Estimates from a network trained on simulations (not first-principles results):

Ra₃As₂S₈ [P3̄m1]; ML-r2SCAN+rVV10 shifted to the HSE06 gap; refractive index nc at 589 nm 2.40
YBeBO₅H₂ [P2₁/c]; ML-r2SCAN+rVV10; average volume per atom 8.51 Å^3/atom
MgCa₂Ba₂TeH₈F₆ [P1̄]; ML-r²SCAN; Young modulus 48.6 GPa
RaNb₂O₁₁As₂ [R3̄m]; ML-r2SCAN+SOC; spin splitting of the conduction band 0.0 meV